Approximate values from a learned model (not first-principles results)

| Crystal | Space group | Case | Theory | Remark | Result |
|---|---|---|---|---|---|
| triclinic K₁₀Sn(PO₄)₄ | P1, no. 1 | - | ML-r2SCAN | without LO-TO splitting | highest zone-center phonon 1101 cm⁻¹ |
| non-crystalline W₃₁As₁₄Te₅₅ | - | - | ML-r2SCAN | a learned potential made the glass | static dielectric constant 19.0 |
| monoclinic Ag₂MgSiS₄ | Pc, no. 7 | point defect V_S | ML-DD-RSH-CAM | further charges may be stable | transition level above valence band (0/-1) 3.29 eV |
| AlSb(001) covered by V₃Pt | - | - | ML-r2SCAN with HSE06 band edges | this method failed a lab check | electron barrier 1.10 eV |
| rhombohedral La₇MoBr₁₂ | R-3, no. 148 | - | ML-r2SCAN+rVV10 | - | predicted band gap 0.00 eV |
| hexagonal Gd₃FeAlS₇ | P6₃, no. 173 | interstitial Al (Alᵢ) diffusion, ion charge: 2, path: the easiest | ML-r2SCAN+rVV10 on a learned potential's paths | - | migration barrier 0.88 eV |
| orthorhombic Ti₂MnNiGe₂ | Pmn2₁, no. 31 | (120) facet | ML-RPBE | - | adsorption energy of H by RPBE -0.82 eV |
| triclinic AlVO₄ (aluminum vanadate) | P-1, no. 2 | point defect Cr_V | ML-HSE06 | further charges may be stable | transition level above valence band (0/-1) 3.22 eV |